* lithium hexachlorohafnate in P-31m, trigonal, (10-11) surface: ML-r2SCAN+rVV10 VBM depth below vacuum 8.11 eV
* Ge$_{21}$Sb$_8$Te$_{71}$ glass: ML-r2SCAN+rVV10 (remark: a learned potential made the glass) gravimetric density 5.54 g/cc
* BaHf2Mg2ZrO9 in P21/c: ML-DFT-r2SCAN predicted E$_{gap}$ 4.57 eV
* ordered LiMg$_{0.5}$Cd$_{0.5}$As in P-4m2, tetragonal, (100) surface: ML-DFT-r2SCAN VBM depth below vacuum 4.32 eV
* 48.5Al$_2$O$_3$·46.2TiO$_2$·5.4B$_2$O$_3$ glass: ML-r2SCAN+rVV10 (remark: a learned potential made the glass) gravimetric density 3.36 g/cc
* largely disordered Ti$_3$Zn deposited on a-ZrO$_2$: ML-DFT-r2SCAN (remark: a learned potential made the glass; this method failed a lab check) effective metal work function 3.67 eV
* Th3OsH4O4 in P4/mmm, (212) surface: ML-r2SCAN+rVV10 workfunction 2.90 eV
* amorphous Si59Mg31B10 oxide: ML-r2SCAN with HSE06's shift (remark: a learned potential made the glass; this method failed a lab check) predicted optical gap E$_{opt}$ from Tauc extrapolation 6.39 eV